# Surrogate-model predictions (not calculations)

Crystal  Symmetry  System  Method  Barrier height for migration [eV]
Hf2B3  R-3m  vacancy-mediated B self-diffusion, path: the easiest  ML-r2SCAN on a learned potential's paths  1.68
In3SbO6  R-3  O migration by the vacancy mechanism, charge: -2, path: the easiest  ML-r2SCAN on a learned potential's paths  1.00
Ho2GeSi  Amm2  Ge migration by the vacancy mechanism, path: the easiest  ML-r2SCAN on a learned potential's paths  1.04
NiPt2Te2  C2/c  vacancy-mediated Te self-diffusion, path: the easiest  ML-r2SCAN+rVV10 on a learned potential's paths  1.62
Zr3SiN  Cmcm  vacancy-mediated N self-diffusion, path: the easiest  ML-r2SCAN on a learned potential's paths  2.71
C15H14N2O  P-1  vacancy-mediated O self-diffusion, ion charge: -2, path: the easiest  ML-r2SCAN on a learned potential's paths  1.30
BeInSnPSe3  R-3m  migration of the Se interstitial, path: the easiest  ML-r2SCAN+rVV10 on a learned potential's paths  0.58
FeNiPd2  P4/mmm  migration of the Pd interstitial, path: the easiest  ML-r2SCAN on a learned potential's paths  0.23
Ba4YSbO8  Cmmm  O migration by the vacancy mechanism, charge: -2, path: the easiest  ML-HSE06 on a learned potential's paths  0.60
Hf3N  P6322  vacancy-mediated N self-diffusion, path: the easiest  ML-r2SCAN on a learned potential's paths  2.86
Cr5B3  I4/mcm  vacancy-mediated Cr self-diffusion, path: the easiest  ML-r2SCAN on a learned potential's paths  2.43
CdGa2Se3  C2/m  migration of the Ga interstitial, ion charge: 1, path: the easiest  ML-r2SCAN+rVV10 on a learned potential's paths  0.58
AgZn2GaS4  Pmn21  vacancy-mediated Ag self-diffusion, ion charge: 1, path: the easiest  ML-HSE06 on a learned potential's paths  1.24
AcMoO3  Pnma  migration of the O interstitial, ion charge: -2, path: the easiest  ML-HSE06 on a learned potential's paths  0.58
SrSbO3  Ibca  Sr migration by the vacancy mechanism, charge: 2, path: the easiest  ML-r2SCAN on a learned potential's paths  2.09
Ga3Ru2Rh3  Fm-3m  migration of the Rh interstitial, path: the easiest  ML-r2SCAN on a learned potential's paths  0.57
B4O3N2  P1  vacancy-mediated O self-diffusion, ion charge: -2, path: the easiest  ML-r2SCAN on a learned potential's paths  1.71
Mg2BeF6  Pnma  migration of the F interstitial, ion charge: 1, path: the easiest  ML-HSE06 on a learned potential's paths  0.07
YIn5Ge3N10  Cmc21  vacancy-mediated Y self-diffusion, ion charge: 2, path: the easiest  ML-HSE06 on a learned potential's paths  3.00
barium nickel fluoride (BaNiF4)  Cmc21  vacancy-mediated Ba self-diffusion, ion charge: 2, path: the easiest  ML-r2SCAN+U on a learned potential's paths  1.70
LaErSc2O6  Pmc21  La migration by the vacancy mechanism, charge: 3, path: the easiest  ML-r2SCAN on a learned potential's paths  3.13
Ba5Sb3F  I4/mcm  migration of the F interstitial, ion charge: -1, path: the easiest  ML-r2SCAN+rVV10 on a learned potential's paths  0.66
Ti2CrC3  P63/mmc  Cr migration by the interstitial mechanism, path: the easiest  ML-r2SCAN on a learned potential's paths  1.15
InGaN2  Pna21  vacancy-mediated N self-diffusion, ion charge: -3, path: the easiest  ML-HSE06 on a learned potential's paths  1.80
Y8Ga5Bi  I-4  migration of the Y interstitial, path: the easiest  ML-r2SCAN on a learned potential's paths  0.74
Ba7SrZr8O24  I4mm  Ba migration by the vacancy mechanism, charge: 2, path: the easiest  ML-r2SCAN on a learned potential's paths  3.92
Sr5Sn2As6  Pbam  migration of the Sr interstitial, ion charge: 2, path: the easiest  ML-HSE06 on a learned potential's paths  0.80
barium metaphosphate (BaP2O6)  C2221  vacancy-mediated Ba self-diffusion, ion charge: 2, path: the easiest  ML-HSE06 on a learned potential's paths  1.56
Cu2MgSb2  Ibam  migration of the Sb interstitial, path: the easiest  ML-r2SCAN+rVV10 on a learned potential's paths  0.33
SrCaZnSbP  Cmc21  migration of the Sb interstitial, ion charge: 3, path: the easiest  ML-HSE06 on a learned potential's paths  0.50
Ca2AgZn16  R3m  vacancy-mediated Ca self-diffusion, path: the easiest  ML-r2SCAN on a learned potential's paths  1.94
O2Si  Pnma  migration of the O interstitial, path: the easiest  ML-r2SCAN on a learned potential's paths  0.75